Estimates, from a fitted model

# ML-estimated thermal conductivity [W/m·K]; ML-estimated formation enthalpy [eV/atom]
VAgS₂: 0.91 -0.76
AgLaTi₂O₆: 1.51 -3.00
In₂Se₅: 0.71 -0.43
InCu₀.₈₈Ag₀.₁Te₁.₉₂P₀.₀₈: 1.90 -0.31
TiBaSb: 2.00 -0.74
In₂Os: 7.6 0.01
In₂Ge₀.₈₁Al₀.₁₉ (No. 225): 24.4 -0.03
Fe₂Se₃: 3.04 -0.35
Zr₀.₇₅Pb₀.₂₅Br₂.₈₇: 0.57 -1.54
KLaZr₂O₆: 3.05 -3.58
GdAl₃Cd₄O₁₀: 2.47 -2.52
Eu₂HoCdAs₃: 1.52 -1.23
Li₂InAgBr₆ (No. 225): 0.482 -1.22
BaAg4As2: 5.4 -0.36
Sr2Co0.4Fe0.6Te0.89O6: 2.62 -2.32
NdYErHoSi₄O₁₄ (No. 12): 2.79 -3.55